Values estimated by a neural network for real and hypothetical materials.

At the ML-r2SCAN+rVV10 with HSE06 band edges level, Fddd TiSi2(010) on I-42d CuGaSe2(110) (remark: this method failed a lab check) shows a Schottky barrier to the conduction band of 0.48 eV.
At the ML-r2SCAN+rVV10 with HSE06 band edges level, a Pm-3m BaMoO3 (100) contact to C2/c yttrium niobate (010) (remark: this method failed a lab check) shows a Schottky barrier to the conduction band of 0.69 eV.
According to ML-r2SCAN+rVV10 with HSE06 band edges, an I4/mmm titanium trialuminide (101) contact to Pnnm osmium diphosphide (101) (remark: this method failed a lab check) has a Schottky barrier to the conduction band of 0.64 eV.
At the ML-r2SCAN+rVV10 with HSE06 band edges level, an I4/mmm indium (101) contact to P-3m1 CaMg2Sb2 (0001) (remark: this method failed a lab check) shows a Schottky barrier to the conduction band of 0.81 eV.
At the ML-r2SCAN+rVV10 with HSE06 band edges level, a P63/mmc neodymium (0001) contact to P63/mmc molybdenum ditelluride (0001) (remark: this method failed a lab check; 4f levels left out) shows a Schottky barrier to the conduction band of 0.37 eV.
At the ML-r2SCAN+rVV10 with HSE06 band edges level, a P63/mmc nickel antimonide (10-10) contact to F-43m indium phosphide (110) (remark: this method failed a lab check) shows a Schottky barrier to the conduction band of 0.43 eV.
At the ML-r2SCAN+rVV10 with HSE06 band edges level, a P42/mnm ruthenium dioxide (110) contact to Cmc21 Bi2GeO5 (100) (remark: this method failed a lab check) shows a Schottky barrier to the conduction band of 1.34 eV.
At the ML-r2SCAN+rVV10 with HSE06 band edges level, a P63/mmc manganese arsenide (10-10) contact to P-4m2 AlInP2 (100) [zincblende (110)] (remark: this method failed a lab check) shows a Schottky barrier to the conduction band of 0.99 eV.